a-(Bi2O3)0.312(La2O3)0.25(HfO2)0.438 by ML-r2SCAN+rVV10 (remark: a learned potential made the glass) => Young's modulus 70 GPa
a-Si0.61Mg0.24B0.15O0.757N0.619 by ML-r2SCAN+rVV10 (remark: a learned potential made the glass) => Young's modulus 133 GPa
a-(Ta2O5)0.328(Sc2O3)0.234(HfO2)0.438 by ML-r2SCAN+rVV10 (remark: a learned potential made the glass) => Young's modulus 120 GPa
amorphous Hf59Zr23Ga18 oxide by ML-r2SCAN+rVV10 (remark: a learned potential made the glass) => Young's modulus 141 GPa
a-Sc0.37Hf0.32La0.31O0.664N0.664 by ML-r2SCAN+rVV10 (remark: a learned potential made the glass) => Young's modulus 115 GPa
amorphous Sb22In21Se57 by ML-r2SCAN+rVV10 (remark: a learned potential made the glass) => Young's modulus 27 GPa
amorphous As82Ni13Y5 oxide by ML-r2SCAN+rVV10 (remark: a learned potential made the glass) => Young's modulus 50 GPa
amorphous Ga71S23Te6 by ML-r2SCAN+rVV10 (remark: a learned potential made the glass) => Young's modulus 70 GPa